Surrogate-model predictions

Formula & Method & Remark & Result \\
\hline
Pmna PdP2O6(010) with a Pm-3m ruthenium aluminide (100) overlayer & surrogate r²SCAN+rVV10 & this method failed a lab check: work of separation & ideal work of separation (W_sep) 1.77 J m⁻² \\
Pnma Sr3SiO(010) with a Pm-3m TiRu(100) overlayer & surrogate r²SCAN+rVV10 & this method failed a lab check: work of separation & ideal work of separation (W_sep) 1.46 J m⁻² \\
R-3m B6P(10-11) on Pn-3m Cu2O(110) & surrogate r²SCAN+rVV10 & - & ideal work of separation (W_sep) 1.86 J m⁻² \\
I41/amd tantalum borate (110) with an I4/mmm titanium trialuminide (001) overlayer & surrogate r²SCAN+rVV10 & this method failed a lab check: work of separation & ideal work of separation (W_sep) 1.99 J m⁻² \\
Fd-3m YNi2(100) with a Cmcm chromium monoboride (111) overlayer & surrogate r²SCAN+rVV10 & - & ideal work of separation (W_sep) 3.84 J m⁻² \\
P21/c tricalcium tungstate (010) with a P-4m2 Si3Ge(110) [diamond structure (100)] overlayer & surrogate r²SCAN+rVV10 & - & ideal work of separation (W_sep) 1.55 J m⁻² \\
P42/m palladium sulfide (001) with a P4/mmm TaRu(101) overlayer & surrogate r²SCAN+rVV10 & this method failed a lab check: work of separation & ideal work of separation (W_sep) 3.37 J m⁻² \\
film of antimony(0001) on PtCoO2(01−12) & surrogate r²SCAN+rVV10 & this method has passed no lab check, and failed one on pairs that react & separation work 0.87 J m⁻² \\
I41/amd thorium tetrachloride (101) with a Fddd titanium disilicide (001) overlayer & surrogate r²SCAN+rVV10 & this method failed a lab check: work of separation & ideal work of separation (W_sep) 0.57 J m⁻² \\
I-42m copper cadmium tin sulfide (001) with a P21/m hafnium tritelluride (001) overlayer & surrogate r²SCAN+rVV10 & this method failed a lab check: work of separation & ideal work of separation (W_sep) 0.39 J m⁻² \\
I-42d copper gallium diselenide (110) with a F-43m DyNiSb(110) overlayer & surrogate r²SCAN+rVV10 & - & ideal work of separation (W_sep) 1.27 J m⁻² \\
film of zirconium(0001) on corundum-structured alumina(0001) & surrogate r²SCAN+rVV10 & this method failed a lab check: a work of adhesion's change between two substrates & separation work 1.95 J m⁻² \\
P21/c molybdenum dioxide (010) with a P63/mmc AuSn(0001) overlayer & surrogate r²SCAN+rVV10 & - & ideal work of separation (W_sep) 0.77 J m⁻² \\
Pm-3m lanthanum tristannide (111) with an I41/amd tin(101) overlayer & surrogate r²SCAN+rVV10 & - & ideal work of separation (W_sep) 1.2 J m⁻² \\
Cu(111) on Al2O3(100) (β-gallia structure) & surrogate r²SCAN+rVV10 & this method failed a lab check: a work of adhesion's change between two substrates & separation work 0.54 J m⁻² \\
P63/mmc Hf(10-10) on I41md TaP(103) & surrogate r²SCAN+rVV10 & - & ideal work of separation (W_sep) 4.38 J m⁻² \\
Pm-3m ZrRu(110) on P21/c Ca3WO6(010) & surrogate r²SCAN+rVV10 & this method failed a lab check: work of separation & ideal work of separation (W_sep) 2.24 J m⁻² \\
Pm-3m TmIn3(100) on Im-3m Na(100) & surrogate r²SCAN+rVV10 & - & ideal work of separation (W_sep) 1.08 J m⁻² \\
P4/mmm CuAu(101) with a R-3c Zr3O(11-23) overlayer & surrogate r²SCAN+rVV10 & - & ideal work of separation (W_sep) 3.41 J m⁻² \\
Pm-3m Sc3InN(110) on I4/mmm TiGa3(101) & surrogate r²SCAN+rVV10 & - & ideal work of separation (W_sep) 2.44 J m⁻² \\
Fm-3m Ag(111) on P4/mmm NbIr(110) & surrogate r²SCAN+rVV10 & - & ideal work of separation (W_sep) 3 J m⁻² \\
I4/m Ga2Te5(101) on I-42d MgGeP2(110) & surrogate r²SCAN+rVV10 & - & ideal work of separation (W_sep) 1 J m⁻² \\
P-62m SrP(10-10) with a F-43m niobium iron antimonide (110) overlayer & surrogate r²SCAN+rVV10 & - & ideal work of separation (W_sep) 2.12 J m⁻² \\
P63/mmc molybdenum diselenide (0001) with a C2/m Pt3Si(11-1) overlayer & surrogate r²SCAN+rVV10 & this method failed a lab check: work of separation & ideal work of separation (W_sep) 1.19 J m⁻² \\